formula, symmetry, case, theory, remark, result
K4B3CO8, P41212, -, ML-r2SCAN+rVV10, -, formation energy per atom -2.21 eV atom⁻¹
a-Si16Ta10.4Al6.2O67.4, -, -, an ML model of a learned potential, -, mass per unit volume 3.83 g/cm3
triclinic Ba4Ca3Mg3NiZn2, "P-1, No. 2", -, ML-DFT-r2SCAN, -, modulus of rigidity 8.4 GPa
bilayer BiAsO4, -, -, ML-r2SCAN+rVV10, this method failed a lab check, work of separation 0.437 J m⁻²
monoclinic Bi6Mn2O18Ti3Zn, "C2/m, No. 12", -, ML-DFT-HSE06, -, ε(0) 56.9
a-Ca32Mg18O50, -, -, ML-r2SCAN+rVV10, a learned potential made the glass, density (d) 2.92 g/cm3
orthorhombic AgRbSe4, "P2_12_12_1, No. 19", Cl substitutional on Se (ClSe), ML-r2SCAN+rVV10 with HSE06 band edges, further charges may be stable, (+/0) CTL above the VBM 0.59 eV
BaBe18Zn17Se36, I-42m, -, ML-r2SCANh, -, formation energy per atom -0.94 eV atom⁻¹
rhombohedral Bi2CaO6Pd, "R3, No. 146", -, ML-r2SCAN+U, -, me* 1.15 m_e
Mg3TaTi3NbN2, R-3m, -, ML-DFT-r2SCAN, -, K0 116 GPa
monoclinic Br3LaNY, "C2/m, No. 12", -, ML-r2SCAN+rVV10, -, me* 1.24 m_e
MnP4, Cc, interstitial Cu, ML-r2SCAN with HSE06 band edges, further charges may be stable, (0/-) CTL above the VBM 1.60 eV
amorphous Zr0.6Si0.4O2 on Ge, -, -, ML-r2SCAN with hybrid band edges, a learned potential made the glass; this method failed a lab check, conduction-band offset ΔEc (barrier for electrons) 2.81 eV
hexagonal Ru(0001)/orthorhombic CdP2(100) stack, -, -, ML-r2SCAN+rVV10 with HSE06 band edges, this method failed a lab check, Ec − EF at the interface 0.84 eV
cubic Nb2Ni2O7, "Fd-3m, No. 227", -, ML-DFT-r2SCAN, -, me* 1.21 m_e
Ca3MgBr8, R-3m, (10-17) surface, ML-r2SCAN+D4, -, ionization energy 7.15 eV
trigonal Ca3LaRh8, "P3m1, No. 156", -, ML-DFT-r2SCAN, -, formation energy per atom -0.49 eV atom⁻¹
SrHfO3–Na0.5Ag0.5SbO3 heterointerface (substrate: BiInO3(001)), -, -, an ML model of a dielectric-dependent hybrid+SOC, this method failed a lab check, conduction band step from the first layer to the second layer -3.96 eV
a-Zn21.6In10.6Si10.1O57.7, -, -, ML-r2SCAN+rVV10, a learned potential made the glass, Young's modulus of elasticity 90 GPa
tetragonal Cd2P4SiSn, "I-4, No. 82", O substitutional on P (OP), "an ML model of the study of a defect (r2SCAN, against HSE06's band edges)", further charges may be stable, mid-gap defect formation energy in the most favourable chemical-potential limit 2.25 eV
monoclinic Ca3FeO4, "Cm, No. 8", -, ML-DFT-r2SCAN, -, modulus of rigidity 46.0 GPa
amorphous Hf63Si22Al15 oxynitride with 50% N, -, -, ML-DFT-r2SCAN, a learned potential made the glass, dielectric constant κ (static) 18.0
tetragonal Mg4NbPt5, "P4/mmm, No. 123", "Mg_Pt + Pt_Mg antisite pair, charge: 0", ML-DFT-r2SCAN, -, formation energy of a close antisite pair 1.79 eV
rhombohedral AlInLa4Rh2, "R-3m, No. 166", -, ML-DFT-r2SCAN, -, modulus of rigidity 17.8 GPa